Surrogate-model predictions for known or invented materials

| compound | space group | functional | remark | result |
|---|---|---|---|---|
| Zn2InPS2 | P3m1 | ML-HSE06 hybrid DFT | - | estimated band gap 2.08 eV |
| monoclinic Cs$_3$LiVCd$_2$BS$_8$ | C2/c, No. 15 | ML-r2SCAN meta-GGA | - | hole mass 3.7 m_e |
| CuZn(110) on PdCoO2(01−12) (delafossite structure) | - | ML-r²SCAN+rVV10 | this method failed a lab check | work of separation 1.99 J/m² |
| monoclinic NaTi$_5$O$_{10}$ | P2/m, No. 10 | ML-r2SCAN meta-GGA | - | shear modulus 55 GPa |